compound  functional  volumetric mass density [g/cm3]
amorphous Al85Si7La5Sc3 oxide  an ML model of a learned potential  3.2
glassy As₆₁Sb₂₁Se₁₈  an ML model of a learned potential  5.1
amorphous Sb16Ge24Te53S7  an ML model of a learned potential  5.5
glassy Ge₄₄S₃₇Ga₁₃Sb₆  an ML model of a learned potential  4.1
glassy SiO₂-Ta₂O₅-La₂O₃ (13.2 mol% Ta₂O₅ and 12.6 mol% La₂O₃, balance SiO₂)  an ML model of a learned potential  4.2
amorphous Sb87Sr13 oxynitride with 18% N  an ML model of a learned potential  5.0
glassy Te₆₅Si₃₅  an ML model of a learned potential  4.2
glassy Al₂O₃-SiO₂-TiO₂-Y₂O₃ (32.8 mol% SiO₂, 17.9 mol% TiO₂ and 8.2 mol% Y₂O₃, balance Al₂O₃)  an ML model of a learned potential  3.1
amorphous Ta41Y31As28 oxynitride with 40% N  an ML model of a learned potential  6.1
amorphous Si56Sc24Al20 oxynitride with 11% N  an ML model of a learned potential  2.8
glassy Al₂O₃-SiO₂-TiO₂-Sc₂O₃ (32.2 mol% Al₂O₃, 18.2 mol% TiO₂ and 7.7 mol% Sc₂O₃, balance SiO₂)  an ML model of a learned potential  2.8
glassy SiO₂-La₂O₃-Sc₂O₃ (18.7 mol% La₂O₃ and 10.3 mol% Sc₂O₃, balance SiO₂)  an ML model of a learned potential  3.8